{"compound": "orthorhombic Sn3NiPr(0 2 1) slab", "space_group": "Cmmm, No. 65", "method": "ML-RPBE", "adsorption energy of C by RPBE [eV]": 3.12}
{"compound": "trigonal Th2C(2-1-12) slab", "space_group": "P-31m, No. 162", "method": "ML-DFT-r2SCAN", "adsorption energy of O by r2SCAN [eV]": -3.43}
{"compound": "cubic RhSi2(1 1 1) slab", "space_group": "Fm-3m, No. 225", "method": "ML-RPBE", "adsorption energy of H by RPBE [eV]": -0.21}
{"compound": "Sc2Rh", "space_group": "I4/mcm", "system": "(001) surface", "method": "ML-DFT-r2SCAN", "adsorption energy of H by r2SCAN [eV]": -0.90}
{"compound": "hexagonal PdSnHf6YSe3(10-12) slab", "space_group": "P-6m2, No. 187", "method": "ML-DFT-r2SCAN", "adsorption energy of H2O by r2SCAN [eV]": -1.16}
{"compound": "orthorhombic TeIrGe(2 1 0) slab", "space_group": "Pnma, No. 62", "method": "ML-RPBE", "adsorption energy of C by RPBE [eV]": 3.30}
{"compound": "orthorhombic GaMnRu2(1 1 2) slab", "space_group": "Cmcm, No. 63", "method": "ML-RPBE", "adsorption energy of O by RPBE [eV]": -0.30}
{"compound": "cubic Ru3Bi3O11(1 1 1) slab", "space_group": "Pn-3, No. 201", "method": "ML-BEEF-vdW, on RPBE's structures", "adsorption energy of S by BEEF-vdW [eV]": -0.34}
{"compound": "tetragonal Ni2FeScC(1 0 0) slab", "space_group": "P4/mmm, No. 123", "method": "ML-RPBE", "adsorption energy of H by RPBE [eV]": -0.65}
{"compound": "cubic Ga6Fe7Na4(2 1 1) slab", "space_group": "Im-3m, No. 229", "method": "ML-RPBE", "adsorption energy of O by RPBE [eV]": -1.10}
{"compound": "cubic Na22MoC6(1 1 1) slab", "space_group": "Fm-3m, No. 225", "method": "ML-DFT-r2SCAN", "adsorption energy of F by r2SCAN [eV]": -2.36}
{"compound": "rhombohedral Bi3SbAs12(0001) slab", "space_group": "R-3m, No. 166", "method": "ML-RPBE", "adsorption energy of CO by RPBE [eV]": 0.00}
{"compound": "tetragonal IrCoCaB2(1 0 1) slab", "space_group": "I-4m2, No. 119", "method": "ML-RPBE", "adsorption energy of S by RPBE [eV]": -2.22}
{"compound": "tetragonal NbMg2Te2(0 0 1) slab", "space_group": "I4/mmm, No. 139", "method": "an ML model of the study of adsorption in HSE06 (starting from r²SCAN's structures)", "adsorption energy of H by HSE06 [eV]": 0.20}
{"compound": "Ge2MnRh3", "space_group": "P63/mmc", "system": "(10-10) surface", "method": "ML-RPBE", "adsorption energy of H by RPBE [eV]": -0.33}
{"compound": "tetragonal Ni4La2GeP3(1 0 3) slab", "space_group": "P4mm, No. 99", "method": "ML-RPBE", "adsorption energy of H by RPBE [eV]": 0.03}
{"compound": "monoclinic TiMgLa2O6(0 1 0) slab", "space_group": "P2_1/c, No. 14", "method": "ML-RPBE", "adsorption energy of Cl by RPBE [eV]": -0.14}
{"compound": "rhombohedral Fe2GeTe(01-15) slab", "space_group": "R3m, No. 160", "method": "an ML model of the study of adsorption in HSE06+D4 (starting from r²SCAN's structures)", "adsorption energy of NH3 by HSE06+D4 [eV]": -0.87}
{"compound": "orthorhombic Al5LaSi2(1 0 3) slab", "space_group": "Immm, No. 71", "method": "ML-DFT-r2SCAN", "adsorption energy of H by r2SCAN [eV]": -0.17}
{"compound": "La3Rh4In7", "space_group": "C2/m", "system": "(010) surface", "method": "ML-DFT-r2SCAN", "adsorption energy of O by r2SCAN [eV]": -1.63}
{"compound": "hexagonal Ga2Ti6C(10-10) slab", "space_group": "P-62m, No. 189", "method": "an ML model of the study of adsorption in HSE06 (starting from r²SCAN's structures)", "adsorption energy of CO by HSE06 [eV]": -3.26}
{"compound": "K2TcBr5Cl", "space_group": "I4mm", "system": "(001) surface", "method": "ML-RPBE", "adsorption energy of H by RPBE [eV]": 0.60}
{"compound": "hexagonal CuMgP(11-20) slab", "space_group": "P-62m, No. 189", "method": "ML-DFT-r2SCAN", "adsorption energy of COOH by r2SCAN [eV]": -1.49}
{"compound": "tetragonal Be3Pd2Rh(1 0 0) slab", "space_group": "P4/mmm, No. 123", "method": "ML-DFT-r2SCAN", "adsorption energy of O by r2SCAN [eV]": -1.43}
{"compound": "MnSn", "space_group": "P213", "system": "(100) surface", "method": "an ML model of the study of adsorption in HSE06 (starting from r²SCAN's structures)", "adsorption energy of OH by HSE06 [eV]": -0.24}
{"compound": "tetragonal AlErRh2(1 0 1) slab", "space_group": "I4/mcm, No. 140", "method": "an ML model of the study of adsorption in HSE06+D4 (starting from r²SCAN's structures)", "adsorption energy of H by HSE06+D4 [eV]": -0.90}
{"compound": "Rh2Ir3", "space_group": "I4/mmm", "system": "(105) surface", "method": "an ML model of the study of adsorption in HSE06 (starting from r²SCAN's structures)", "adsorption energy of O by HSE06 [eV]": 0.56}
{"compound": "tetragonal Au2PtPd(1 0 2) slab", "space_group": "P4/mmm, No. 123", "method": "ML-RPBE", "adsorption energy of O by RPBE [eV]": 1.73}
{"compound": "hexagonal AgCe3SiS7(10-10) slab", "space_group": "P6_3, No. 173", "method": "an ML model of the study of adsorption in HSE06+D4 (starting from r²SCAN's structures)", "adsorption energy of H by HSE06+D4 [eV]": 0.18}
{"compound": "trigonal CrP4(10-13) slab", "space_group": "P3m1, No. 156", "method": "ML-BEEF-vdW, on RPBE's structures", "adsorption energy of CO by BEEF-vdW [eV]": -0.77}
{"compound": "orthorhombic ordered Ba0.5Sr0.5Si2(2 1 0) slab", "space_group": "Pnma, No. 62", "method": "ML-RPBE", "adsorption energy of O by RPBE [eV]": -0.91}
{"compound": "cubic SnSe2O4(1 1 0) slab", "space_group": "Fd-3m, No. 227", "method": "ML-RPBE", "adsorption energy of N by RPBE [eV]": 1.79}